Approximate values from a learned model for possibly hypothetical materials:

ML-DFT (r2SCAN) run on pyrochlore gadolinium ruthenate finished: splitting between the top valence band and the next same-spin band = 0.02 eV